Every entry in this file is a machine-learned estimate of what the listed functional would return, not a calculated or measured result. Some random noise has been added.

For the Mn_i defect at the boundary between Ge(001) and a film of Sc$_3$Si$_5$ (remark: an idealized interface), surrogate r2SCAN gives the energy of segregation (dopant at the optimal interface site minus dopant in the semiconductor) as about -3.28 eV.
We report the surrogate r2SCAN interfacial segregation energy for the Sc interstitial at the interface between Na (bcc) and Si(001) (remark: an idealized interface) as -1.59 eV.
Using surrogate r2SCAN, we find that the interface segregation energy (referenced to the dopant inside the semiconductor, negative if the best interface site attracts it) for In occupying one Ge site sitting between the ZrGe$_2$ (C49) film and the Ge(001) surface (remark: an idealized interface) is about -1.3 eV.
For the minimum segregation energy (interface minus semiconductor interior, at the most favourable site) of interstitial Cu at the boundary between SiGe(001) and a film of a-Y$_2$O$_3$ (remark: an idealized interface; a learned potential made the glass), surrogate r2SCAN yields -0.8 eV.
Applied to Se at a site normally held by Si at the interface between Ca and Si(001) (remark: an idealized interface), surrogate r2SCAN gives the segregation energy as about -4.7 eV.
Entry for H at an interstitial site at the interface of Cd on Si(111) (remark: an idealized interface): surrogate r2SCAN segregation energy (minimum dopant energy over interface sites minus its energy within the semiconductor) = -0.8 eV.
Within surrogate r2SCAN, the interfacial segregation energy for a single As atom replacing Si located at the SiGe(110)/Mg boundary (remark: an idealized interface) comes to about -0.9 eV.
If surrogate r2SCAN is used for the Sc$_3$Si$_5$/SiGe(001) interface with the H interstitial (remark: an idealized interface), the resulting best-site segregation energy (interface minus semiconductor interior) is -1.0 eV.
Surrogate r2SCAN predicts the segregation energy per atom (most stable interface position minus a position inside the semiconductor) for an interstitial Sc atom at the buried interface of YSn$_3$-covered SiGe(001) (remark: an idealized interface) to be -2.28 eV.
The surrogate r2SCAN data give the interfacial dopant segregation energy for the a-Sc$_{0.9}$Si$_{0.1}$O$_{1.55}$/Ge(001) interface with N at a site normally held by Ge (remark: an idealized interface; a learned potential made the glass) as -1.0 eV.
The energy of segregation (dopant at the optimal interface site minus dopant in the semiconductor) obtained with surrogate r2SCAN for the Pd interstitial at the interface of VGe$_2$ on Si(111) (remark: an idealized interface) is -1.8 eV.
With exchange and correlation described by surrogate r2SCAN, the dopant segregation energy for Se at a site normally held by Si located at the Si(001)/Ti$_2$In$_5$ (relaxed from COD 7222709) boundary (remark: an idealized interface) is about -2.5 eV.
